film of Sb (0001) [R-3m] on ScPtSb (110) [F-43m]
functional: ML-r2SCAN+rVV10 with HSE06 band edges
remark: this method failed a lab check
Schottky barrier Φn: 0.82 eV

film of TaN (10-10) [P-6m2] on Ca2Al2O5 (010) [Ima2]
functional: ML-r2SCAN+rVV10 with HSE06 band edges
remark: this method failed a lab check
Schottky barrier Φn: 2.16 eV

P63/mmc C(0001) on Pnma ScAlO3(100)
functional: ML-r2SCAN+rVV10 with HSE06 band edges
remark: this method failed a lab check
Schottky barrier Φn: 3.36 eV

film of YAg (110) [Pm-3m] on AlInN2 (010) [Pmc2_1] [wurtzite (10-10)]
functional: ML-r2SCAN+rVV10 with HSE06 band edges
remark: this method failed a lab check
Schottky barrier Φn: 0.60 eV

film of BaMoO3 (100) [Pm-3m] on KH (100) [Fm-3m]
functional: ML-r2SCAN+rVV10 with HSE06 band edges
remark: this method failed a lab check
Schottky barrier Φn: 1.03 eV

film of MgPd (100) [Pm-3m] on Lu2Si2O7 (110) [C2/m]
functional: ML-r2SCAN+rVV10 with HSE06 band edges
remark: this method failed a lab check
Schottky barrier Φn: 1.68 eV

film of Ta2B (101) [I4/mcm] on RbSmO2 (10-14) [R-3m]
functional: ML-r2SCAN+rVV10 with HSE06 band edges
remark: this method failed a lab check; 4f levels left out
Schottky barrier Φn: 0.74 eV

Fm-3m Ir2P(110) on I4/mmm Ba2SnO4(001)
functional: ML-r2SCAN+rVV10 with HSE06 band edges
remark: this method failed a lab check
Schottky barrier Φn: 1.55 eV

film of Ir (110) [Fm-3m] on ZrSe3 (001) [P2_1/m]
functional: ML-r2SCAN+rVV10 with HSE06 band edges
remark: this method failed a lab check
Schottky barrier Φn: 0.09 eV

film of Tm (10-10) [P6_3/mmc] on WO3 (001) [P4/nmm]
functional: ML-r2SCAN+rVV10 with HSE06 band edges
remark: this method failed a lab check; 4f levels left out
Schottky barrier Φn: -0.99 eV

R-3m Pt2Te3(0001) on Fm-3m CaSe(100)
functional: ML-r2SCAN+rVV10 with HSE06 band edges
remark: this method failed a lab check
Schottky barrier Φn: 2.12 eV

film of W2C (101) [Pbcn] on Co3O4 (100) [Fd-3m]
functional: ML-r2SCAN+rVV10 with HSE06 band edges
remark: this method failed a lab check
Schottky barrier Φn: 1.47 eV

Fm-3m Ir2P(100) on Fmmm Rb2P3(011)
functional: ML-r2SCAN+rVV10 with HSE06 band edges
remark: this method failed a lab check
Schottky barrier Φn: 0.88 eV

film of PrMg2 (110) [Fd-3m] on Te2O5 (001) [P2_1]
functional: ML-r2SCAN+rVV10 with HSE06 band edges
remark: this method failed a lab check; 4f levels left out
Schottky barrier Φn: 0.26 eV

film of HfN (100) [Fm-3m] on La2O3 (01-11) [P-3m1]
functional: ML-r2SCAN+rVV10 with HSE06 band edges
remark: this method failed a lab check
Schottky barrier Φn: 0.75 eV

film of TiSi2 (010) [Cmcm] on AlInP2 (001) [P-4m2] [zincblende (100)]
functional: ML-r2SCAN+rVV10 with HSE06 band edges
remark: this method failed a lab check
Schottky barrier Φn: 1.08 eV

R-3m SrSn2As2(0001) on F-43m AlSb(110)
functional: ML-r2SCAN+rVV10 with HSE06 band edges
remark: this method failed a lab check
Schottky barrier Φn: 0.93 eV

film of ScAl3 (100) [Pm-3m] on Zr3GeO8 (101) [I-42m]
functional: ML-r2SCAN+rVV10 with HSE06 band edges
remark: this method failed a lab check
Schottky barrier Φn: 1.15 eV

film of CoAl (100) [Pm-3m] on InI (111) [Cmcm]
functional: ML-r2SCAN+rVV10 with HSE06 band edges
remark: this method failed a lab check
Schottky barrier Φn: 0.67 eV

film of Ca (110) [Fm-3m] on InGa3N4 (010) [Cm] [wurtzite (11-20)]
functional: ML-r2SCAN+rVV10 with HSE06 band edges
remark: this method failed a lab check
Schottky barrier Φn: 0.37 eV

P63/mmc Re(0001) on F-43m GaAs(111)B
functional: ML-r2SCAN+rVV10 with HSE06 band edges
remark: this method failed a lab check
Schottky barrier Φn: 0.82 eV

I4/mmm TiAl3(112) on R-3 MgTiO3(0001)
functional: ML-r2SCAN+rVV10 with HSE06 band edges
remark: this method failed a lab check
Schottky barrier Φn: 0.90 eV

Fm-3m Au(111) on Fm-3m KI(100)
functional: ML-r2SCAN+rVV10 with HSE06 band edges
remark: this method failed a lab check
Schottky barrier Φn: 2.65 eV

film of YCu5 (11-21) [P6/mmm] on InS (010) [Pnnm]
functional: ML-r2SCAN+rVV10 with HSE06 band edges
remark: this method failed a lab check
Schottky barrier Φn: 0.74 eV